Estimates, from a fitted model

Columns: ML-estimated E_g [electronvolts]; ML-estimated volume per atom V₀ [Å³]; ML-estimated total thermal conductivity [W/(m K)]; ML-estimated formation enthalpy [eV/at.]
Sn0.12TePb0.88: 0.19 33.0 1.57 -0.36
K2.4Ta0.6Sb: 0.94 37.9 1.10 -0.40
InAg₁.₇₅Sb₅.₇₅Se₉.₃₅S₁.₆₅: 1.12 25.8 0.53 -0.28
CsPb0.19Sn0.81I3: 1.28 46.0 0.326 -1.04
In₀.₃Ga₀.₇Sb: 0.49 30.1 7.5 -0.19
K₀.₂Cs₀.₈I: 5.77 47.5 0.75 -1.79
CdEuSiS₄: 2.64 23.4 1.39 -1.37
Nb₂Rb₃SbSe₁₁: 1.44 29.8 0.59 -0.81
ErCu₃Cs₂Te₄: 1.38 30.1 0.71 -0.89
Al₀.₇₇Ga₀.₂₃As₀.₅₅₆Sb₀.₄₄₄: 1.51 25.2 9.7 -0.40
orthorhombic BaZrS₂.₉₇Te₀.₀₃ (Pnma, #62): 1.73 24.7 1.35 -2.10
Ga₅SnS₈: 3.06 22.9 1.51 -0.87
IrLa₂CaO₆: 0.72 13.51 2.68 -2.86
MgSeRu: 1.22 17.63 9.5 -0.65
Ga5Te8Ag: 1.05 30.3 1.54 -0.42
Ce₃BTe₃O₃: 1.45 22.7 1.83 -2.54